Surrogate-model predictions

At the ML-DFT-HSE06 level, a vacancy on the Ga sublattice neighboring a Li-on-Ga substitution (V_Ga–Li_Ga) in CuAu-I ordered In0.5Ga0.5As (an ordered alloy) shows a binding energy of the complex ((Li_Ga–V_Ga)^× formed from Li_Ga^× + V_Ga′ + h⁺, energy released on pairing) of 0.94 eV. At the estimated DFT-HSE06 level, an In-on-Si substitution neighboring a Ga-on-O substitution (In_Si–Ga_O) in sinoite (Si2N2O) shows a binding energy of the complex ((Ga_O–In_Si)′′′ formed from Ga_O′′ + In_Si′, energy released on pairing) of -1.12 eV. According to ML-predicted DFT-HSE06, O in an interstitial position neighboring Na in an interstitial position (O_i–Na_i) in Si-I has a binding energy of the complex (Fermi level at the valence band maximum, energy released on pairing) of 0.35 eV. According to surrogate DFT-HSE06, Mg on Ti's site next to interstitial F in anatase TiO2 in I41/amd has a binding energy of the complex (Fermi level at the host's own trapped hole's level, energy released on pairing) of 0.66 eV. At the ML-predicted DFT-HSE06 level, Mn in an interstitial position neighboring a Zn-on-Ga substitution (Mn_i–Zn_Ga) in GaSb-I shows a binding energy of the complex (neutral pair from neutral constituents, energy released on pairing) of 0.91 eV. At the surrogate DFT-HSE06 level, Zn on Si's site next to interstitial Na in zinc-blende SiGe in F-43m (an ordered alloy) shows a binding energy of the complex (neutral pair from neutral constituents, energy released on pairing) of 1.57 eV. At the estimated DFT-HSE06 level, O on N's site next to Se on N's site in wurtzite AlN in P63mc shows a binding energy of the complex (neutral pair from neutral constituents, energy released on pairing) of 1.63 eV. According to estimated DFT-HSE06, a Cd-on-Sn substitution neighboring a Ca-on-Sn substitution (Cd_Sn–Ca_Sn) in rutile SnO2 in #136 has a binding energy of the complex ((Ca_Sn–Cd_Sn)′ formed from Ca_Sn′ + Cd_Sn^×, energy released on pairing) of 1.17 eV. At the ML-estimated DFT-HSE06 level, a Ta-on-Al substitution neighboring a P-on-O substitution (Ta_Al–P_O) in rhombohedral AlLaO3 shows a binding energy of the complex ((P_O–Ta_Al)^• formed from P_O′ + Ta_Al^••, energy released on pairing) of 0.81 eV. At the ML-estimated DFT-HSE06 level, a Zn-on-C substitution neighboring a C-on-Si antisite (Zn_C–C_Si) in 4H-SiC in #186 shows a binding energy of the complex (Fermi level in the middle of the gap, energy released on pairing) of 1.93 eV. At the surrogate DFT-HSE06 level, C on B's site next to Ca on B's site in BN in F-43m shows a binding energy of the complex (neutral pair from neutral constituents, energy released on pairing) of 5.45 eV. At the ML-estimated DFT-HSE06 level, a vacancy on the Si sublattice neighboring a Te-on-N substitution (V_Si–Te_N) in beta-Si3N4 shows a binding energy of the complex (Fermi level at the valence band maximum, energy released on pairing) of 7.07 eV.